formula; symmetry; case; functional; remark; result
crystalline CuMo on amorphous ZrO2 with 7 O/nm² between them; -; -; ML-DFT-r2SCAN; "a learned potential made the glass; this method failed a lab check"; Φm,eff 4.70 eV
TaB₂/AlGaSb₂(110); -; -; ML-DFT-r2SCAN; -; energy per unit interface area 1.23 J/m^2
CaCN2; I-42d; -; ML-r²SCAN+rVV10; -; bulk modulus B 70 GPa
monoclinic SiOF₂; P2₁/c, no. 14; -; ML-r²SCAN+U; -; bulk modulus B 13.4 GPa
orthorhombic Y₅ZrPt₆ intermetallic; Immm, no. 71; -; ML-DFT-r2SCAN; -; predicted energy band gap 0.00 eV
orthorhombic barium bismuth aluminum telluride (Ba₂BiAlTe₅); Cmc2₁, no. 36; neutral aluminum vacancy defect, aluminum-rich environment; ML-r²SCAN+rVV10; -; E_form 3.06 eV
rhombohedral KNdTe₂(10-11)/cubic BP(110) heterostructure; -; -; ML-r²SCAN+rVV10 with HSE06 band edges; 4f levels left out; valence band discontinuity ΔEv (positive if higher in KNdTe₂) 0.12 eV
Cr3In2Ge2; Immm; Cr migration by the interstitial mechanism, path: the easiest; ML-r²SCAN on a learned potential's paths; -; E_mig 0.75 eV
monoclinic RbVO₂(SO₄)·3H₂O; P2₁, no. 4; neutral oxygen vacancy defect, oxygen-rich environment; ML-DFT-r2SCAN; -; E_form 2.02 eV
tetragonal CoRhSn intermetallic; P4/nmm, no. 129; -; ML-DFT-r2SCAN; without LO-TO splitting; ω_max(Γ) 243 cm⁻¹
Mg₂Au/diamond(111); -; -; ML-r²SCAN with HSE06 band edges; this method failed a lab check; Ec − EF at the interface 4.31 eV
InAs₁₋ₓPₓ (x = 0.25)/Cd₀.₈₇₅Mg₀.₁₂₅S₀.₈₇₅Se₀.₁₂₅ heterojunction grown on InP(001); -; -; ML-HSE06 with spin–orbit coupling; this method failed a lab check; valence band discontinuity ΔEv (positive if higher in InAs₀.₇₅P₀.₂₅) 1.36 eV